compound  symmetry  method  polaron binding energy for electrons [meV]
Pb2IrTaO6  No. 12  ML-r2SCAN  67
Ca4SbPO  I4mm  ML-r2SCAN  36
Sr2Ca3Br10  Cc  ML-r2SCAN+rVV10 and r2SCAN  73
Ba2TeBr2  Pnma  ML-r2SCAN  54
RuSeS  P213  ML-r2SCAN  6
K2Sb2As3Rh3S7  Pmm2  ML-r2SCAN+rVV10 and r2SCAN  19
Pb2BeSi2O7  No. 113  ML-r2SCAN  139
CuAgSb2Se4  No. 20  ML-r2SCAN+rVV10 and r2SCAN  8
Ca2BaGe2OS6  No. 113  ML-r2SCAN  62
Sc4Zr3O12  P1  ML-r2SCAN  380
rubidium orthosilicate  No. 86  ML-r2SCAN  130
ScLa(PO4)2  No. 119  ML-r2SCAN  366
In4GaBAs6  No. 1  ML-r2SCAN+rVV10 and r2SCAN  1
SrYP2  No. 189  ML-r2SCAN+rVV10 and r2SCAN  24
MnGe4Pb3Se8  No. 5  ML-r2SCAN  14
BaMn2TlSb4F29  No. 4  ML-r2SCAN  193
RbNbSe3  No. 19  ML-r2SCAN  40
SnSbTe2  No. 62  ML-r2SCAN+rVV10 and r2SCAN  9
BaLaAgSe3  No. 121  ML-r2SCAN+rVV10 and r2SCAN  39
ordered Cu3Si1.5Ge2.5BiS10  No. 14  ML-r2SCAN  28
Na(H3PO4)(HSeO4)  No. 4  ML-r2SCAN+rVV10 and r2SCAN  220
KSbTeO6  No. 163  ML-r2SCAN  134
SrCuScTe2Se  No. 63  ML-r2SCAN+rVV10 and r2SCAN  25
CoNbO4  No. 109  ML-r2SCAN  198
LaSc3Se6  P21/m  ML-r2SCAN  41
cadmium orthogermanate  No. 70  ML-r2SCAN  67
Li2CdSiSe4  Pmn21  ML-r2SCAN  24
LaWN3  P21/m  ML-r2SCAN  83
Ca3GeSb2Te6  No. 99  ML-r2SCAN+rVV10 and r2SCAN  11
Ba4Bi4Se11  Pnnm  ML-r2SCAN+rVV10 and r2SCAN  24
Sr3AsN  No. 221  ML-r2SCAN+rVV10 and r2SCAN  43
BaCa2Se3  No. 164  ML-r2SCAN+rVV10 and r2SCAN  48